Properties predicted by machine learning (not simulated directly):

Formula	Symmetry	Theory	Valence-band spin-splitting strength α_v [eV Å]
SrYAgS3	Cmcm	ML-r2SCAN with spin–orbit coupling	0.0000
RbNa2InBr4	P2/m	ML-r2SCAN with spin–orbit coupling	0.0000
rock-salt LiF	-	ML-r2SCAN with spin–orbit coupling	0.0000
Li3Y3SnS8	R-3m	ML-r2SCAN with spin–orbit coupling	0.0000
YTlSiO5	P2221	ML-r2SCAN with spin–orbit coupling	0.0898
K4SiO4	P21/c	ML-r2SCAN with spin–orbit coupling	0.0000
TcSnO3	P21/m	ML-r2SCAN with spin–orbit coupling	0.0000
C12H12ClPS	P-1	ML-r2SCAN with spin–orbit coupling	0.0000